Estimated by a model fitted to DFT

polar orthorhombic HfO2, nearest-neighbor pair of interstitial Ni and As substituting for O | ML-HSE06 | complex binding energy, As_O(+5) + Ni_i(+2) → As_O–Ni_i(+7) -1.21 eV